Estimated by a model fitted to DFT

rutile GeO2, +3 state of mobile interstitial In; ML-estimated HSE06; activation energy for migration 0.64 eV